Surrogate-model predictions

When Pm-3n Nb3Te(110) on F-43m BN(110) is calculated with ML-r²SCAN+rVV10 (remark: this method failed a lab check: work of separation), the work of separation is 2.36 J/m². We ran ML-r²SCAN+rVV10 on Mn5Ge3(10-10) (P63/mcm) deposited on ZrB2(10-11) (P6/mmm) and found that its work of separation is 2.79 J/m². When Pt(110) (Fm-3m) deposited on GaTe(20-1) (C2/m) is calculated with ML-r²SCAN+rVV10 (remark: this method failed a lab check: work of separation), the work of separation is 1.38 J/m². We ran ML-r²SCAN+rVV10 on YRh2(111) (Fd-3m) deposited on MgTiO3(0001) (R-3) (remark: this method failed a lab check: work of separation) and found that its work of separation is 2.53 J/m². When RbAlF4(100) (P4/mbm) deposited on Ca2Sn(100) (Pnma) is calculated with ML-r²SCAN+rVV10, the work of separation is 0.69 J/m². We ran ML-r²SCAN+rVV10 on PbTiO3(100) (P4mm) deposited on LaSF(101) (P4/nmm) and found that its work of separation is 1.27 J/m². We ran ML-r²SCAN+rVV10 on HoMg(100) (Pm-3m) deposited on MoC(11-20) (P-6m2) and found that its work of separation is 3.53 J/m². When RbAlF4(001) (P4/mbm) deposited on BaHBr(001) (P4/nmm) is calculated with ML-r²SCAN+rVV10, the work of separation is 0.08 J/m².